Machine-learning estimates for real and hypothetical materials (not calculations)

Calculations on amorphous Hf81Al11Mg8 oxynitride with 39% N with ML-r2SCAN meta-GGA (remark: a learned potential made the glass) yield a static dielectric constant of 21.6.